Surrogate-model predictions

Crystal & Space group & Case & Method & Result \\
\hline
β-silicon nitride & P63/m & phosphorus-vacancy pair (P_N–v_Si) & surrogate HSE06 & pair binding energy for (P_N-v_Si)^+1 formed from P_N^+1 + v_Si^0 (energy released on pairing) 6.86 eV \\
zincite (zinc oxide) & - & zinc-nitrogen pair (Zn_O–N_i) & estimated HSE06 & pair binding energy for (Zn_O-N_i)^+1 formed from Zn_O^+2 + N_i^-1 (energy released on pairing) 2.53 eV \\
3C-silicon carbide & F-43m & bismuth-phosphorus pair (Bi_Si–P_Si) & estimated HSE06 & pair binding energy for (Bi_Si-P_Si)^0 formed from Bi_Si^+1 + P_Si^+1 + 2 e⁻ (energy released on pairing) -0.2 eV \\
quartz-type germanium dioxide & - & tellurium-vacancy pair (Te_O–v_Ge) & ML-HSE06 & pair binding energy for (Te_O-v_Ge)^-2 formed from Te_O^0 + v_Ge^-2 (energy released on pairing) 4.45 eV \\
bixbyite indium oxide & - & arsenic-tungsten pair (As_In–W_In) & ML-predicted HSE06 & pair binding energy for (As_In-W_In)^+3 formed from As_In^0 + W_In^+3 (energy released on pairing) 0.66 eV \\
wurtzite gallium nitride & P63mc & tin-beryllium pair (Sn_Ga–Be_i) & estimated HSE06 & pair binding energy for (Sn_Ga-Be_i)^+1 formed from Sn_Ga^+1 + Be_i^+2 + 2 e⁻ (energy released on pairing) 0.06 eV \\
HZO & Pc & sulfur-zinc pair (S_O–Zn_Zr), an ordered alloy & ML-HSE06 & pair binding energy for (S_O-Zn_Zr)^+4 formed from S_O^+4 + Zn_Zr^0 (energy released on pairing) 4.6 eV \\
wurtzite aluminum nitride & P63mc & manganese-hydrogen pair (Mn_Al–H_i) & ML-HSE06 & pair binding energy for (Mn_Al-H_i)^0 formed from Mn_Al^-1 + H_i^+1 (energy released on pairing) 1.31 eV \\
h-BN & P63/mmc & C on N's site next to Ga on B's site & surrogate HSE06 & pair binding energy for (C_N-Ga_B)^+1 formed from C_N^+1 + Ga_B^0 (energy released on pairing) 0.5 eV \\
cubic scandium oxide & Ia-3 & lithium-titanium pair (Li_Sc–Ti_Sc) & ML-HSE06 & pair binding energy for (Li_Sc-Ti_Sc)^+2 formed from Li_Sc^+1 + Ti_Sc^+1 (energy released on pairing) 0.07 eV \\
zinc-blende ZnSe & F-43m & Al on Zn's site next to S on Se's site & estimated HSE06 & pair binding energy for EF at midgap (energy released on pairing) 0.13 eV \\
beta-Ga2O3 & C2/m & P on O's site next to S on O's site & ML-HSE06 & pair binding energy for (P_O-S_O)^+3 formed from P_O^+3 + S_O^0 (energy released on pairing) 0.56 eV \\
zincblende indium phosphide & - & calcium-tungsten pair (Ca_In–W_In) & ML-estimated HSE06 & pair binding energy for (Ca_In-W_In)^+1 formed from Ca_In^-1 + W_In^+2 (energy released on pairing) 0.66 eV \\
zircon (ZrSiO4) & - & niobium-beryllium pair (Nb_Zr–Be_i) & ML-estimated HSE06 & pair binding energy for (Nb_Zr-Be_i)^0 formed from Nb_Zr^0 + Be_i^0 (energy released on pairing) 0.65 eV \\
IGZO & P2/m & oxygen-yttrium pair (O_Zn–Y_Zn), an ordered alloy & ML-predicted HSE06 & pair binding energy for (O_Zn-Y_Zn)^+2 formed from O_Zn^+1 + Y_Zn^+1 (energy released on pairing) 0.26 eV \\
hexagonal La2O3 & P-3m1 & As on La's site next to interstitial O & ML-HSE06 & pair binding energy for (As_La-O_i)^-4 formed from As_La^-2 + O_i^-2 (energy released on pairing) 0.22 eV \\
calcium fluoride & Fm-3m & sulfur-hydrogen pair (S_F–H_i) & surrogate HSE06 & pair binding energy for (S_F-H_i)^+4 formed from S_F^+3 + H_i^+1 (energy released on pairing) -0.87 eV \\
sinoite (disilicon dinitride oxide) & - & carbon-tellurium pair (C_N–Te_O) & estimated HSE06 & pair binding energy for (C_N-Te_O)^+2 formed from C_N^0 + Te_O^+2 (energy released on pairing) 1.09 eV \\
2H-tungsten disulfide & P63/mmc & lanthanum-carbon pair (La_W–C_i) & ML-estimated HSE06 & pair binding energy for (La_W-C_i)^-2 formed from La_W^-2 + C_i^0 (energy released on pairing) 1.05 eV \\
diamond cubic Si & Fd-3m & Ag on Si's site next to P on Si's site & ML-estimated HSE06 & pair binding energy for (Ag_Si-P_Si)^-1 formed from Ag_Si^-2 + P_Si^+1 (energy released on pairing) 1.43 eV \\
carbon & Fd-3m & germanium-indium pair (Ge_C–In_C) & ML-estimated HSE06 & pair binding energy for (Ge_C-In_C)^-1 formed from Ge_C^0 + In_C^-1 (energy released on pairing) -2.79 eV \\
cubic aluminum arsenide & - & tellurium-lithium pair (Te_As–Li_i) & surrogate HSE06 & pair binding energy for (Te_As-Li_i)^0 formed from Te_As^+1 + Li_i^+1 + 2 e⁻ (energy released on pairing) -0.07 eV \\
2H-MoS2 & P63/mmc & interstitial Cr next to interstitial K & ML-HSE06 & pair binding energy for (Cr_i-K_i)^+3 formed from Cr_i^+2 + K_i^+1 (energy released on pairing) -0.62 eV \\
wurtzite beryllium oxide & P63mc & hafnium-lithium pair (Hf_Be–Li_Be) & ML-predicted HSE06 & pair binding energy for EF at the VBM (energy released on pairing) 0.36 eV \\